Estimates for ideal, clean interfaces

Within estimated r²SCAN+rVV10, a film of δ-Ni2Si(001) on cubic CoSi2(111) is found to have a work of separation of 3.17 J m-2.

Within estimated r²SCAN+rVV10, a film of monoclinic ZrSe3(001) on γ-Sr2GeSe4(100) is found to have a work of separation of 0.32 J m-2.

Within estimated r²SCAN+rVV10, a film of tetragonal Nb3Si(100) on SiO2(100) (P41212) (remark: this method failed a lab check: work of separation) is found to have a work of separation of 2.64 J m-2.

Cmcm HfSi2(021) on I4mm BaSrTi2O6(100) [perovskite (110)] was studied in estimated r²SCAN+rVV10 (remark: this method failed a lab check: work of separation), where its work of separation equals 1.21 J m-2.

Imm2 Cu2SnTe3(101) on R-3 MgPSe3(0001) was studied in estimated r²SCAN+rVV10 (remark: this method failed a lab check: work of separation), where its work of separation equals 0.26 J m-2.

a film of hexagonal Mg(10-11) on C15 ScNi2(100) was studied in estimated r²SCAN+rVV10, where its work of separation equals 2.53 J m-2.

a film of hexagonal VB2(10-11) on monoclinic As2Te3(100) was studied in estimated r²SCAN+rVV10 (remark: this method failed a lab check: work of separation), where its work of separation equals 0.63 J m-2.

Within estimated r²SCAN+rVV10, P42/mnm RuO2(101) on P-4m2 InGaAs2(100) [zincblende (110)] (remark: this method failed a lab check: work of separation) is found to have a work of separation of 1.11 J m-2.

Within estimated r²SCAN+rVV10, a film of cubic Sc2O3(110) on cubic ErAuSn(110) is found to have a work of separation of 1.74 J m-2.

a film of hexagonal Zr(10-10) on tetragonal TlSe(100) was studied in estimated r²SCAN+rVV10 (remark: this method failed a lab check: work of separation), where its work of separation equals 2.76 J m-2.

Within estimated r²SCAN+rVV10, a film of cubic TaN(100) on orthorhombic CaTi2O4(001) is found to have a work of separation of 2.08 J m-2.

a film of cubic Ir(110) on rhombohedral CaSnF6(01-12) was studied in estimated r²SCAN+rVV10 (remark: this method failed a lab check: work of separation), where its work of separation equals 0.69 J m-2.